These calculated values have been blurred a little, so none is exact

According to approximate HSE06, a single Hf atom replacing Al and one Sc atom in place of a host Al atom on neighbouring sites in wurtzite AlN has a neutral binding energy of 0.44 eV.
According to approximate HSE06, lanthanum in place of one hafnium atom paired with substitutional lanthanum on the zirconium sublattice in Hf0.5Zr0.5O2 in hafnia's polar orthorhombic form, with Hf and Zr in alternate (001) planes has a 0/-2 ionization level above the VBM of 0.51 eV.
According to approximate HSE06, Al on Si's site next to Mg on Si's site in β-Si3N4 has a charge-neutral pair binding energy of 0.09 eV.
According to approximate HSE06, a complex of a Sc_Ga substitution and a H_i interstitial in wurtzite GaN has a binding energy of the complex formed via Sc_Ga(0) + H_i(-1) → Sc_Ga–H_i(-1) of 1.2 eV.
According to approximate HSE06, the nearest-neighbour pair of the Ti-on-Si substitution and an interstitial O atom in 4H-SiC (space group P63mc) has an equilibrium binding energy at the valence band's top of 0.77 eV.
According to approximate HSE06, Mg on Zn's site next to interstitial F in crystalline InGaZnO4, with Ga and Zn ordered in rows (remark: Mg_Zn–F_i can rearrange into a lower defect; F_i can rearrange into a lower defect) has a pair binding energy at total charge 0 of 0.83 eV.
According to approximate r2SCAN, H in interstitial configuration in the +1 charge state in β-Ga2O3 has an activation energy for migration (along [0 1 0]) of 0.24 eV.
According to approximate HSE06, Al on the Hf sublattice and an extra Li atom between lattice sites side by side in monoclinic HfO2 has a thermodynamic charge transition level (+1/0) from the valence band of 0.67 eV.
According to approximate HSE06, Zr_int carrying total charge 0 in silicon (unpaired electrons: 2) (remark: At the lowest form or the saddle a carrier is only weakly bound, and spreads over much of the supercell) has a migration barrier (in all three dimensions) of 2.62 eV.
At the approximate HSE06 level, a nearest-neighbor pair of titanium at an aluminum site and a magnesium atom occupying an aluminum site in α-Al2O3 shows a binding energy (positive if they attract) (Mg_Al(-1) + Ti_Al(0) → Mg_Al–Ti_Al(-1)) of -0.25 eV.
According to approximate HSE06, a nearest-neighbor pair of substitutional Si on the Ga sublattice and Si replacing an As atom in zinc-blende GaAs (space group F-43m) has a fixed-charge binding energy for Si_As(-1) + Si_Ga(+1) → Si_As–Si_Ga(0) of 0.53 eV.
According to approximate HSE06, Cu at an interstitial site and Mg on the Si sublattice side by side in α-quartz SiO2 (remark: Mg_Si–Cu_i(+1) can rearrange into a lower defect; Mg_Si–Cu_i can rearrange into a lower defect; the host may rearrange around Mg_Si(0)) has a reaction energy gain for Mg_Si(0) + Cu_i(+1) → Mg_Si–Cu_i(+1) of 2.73 eV.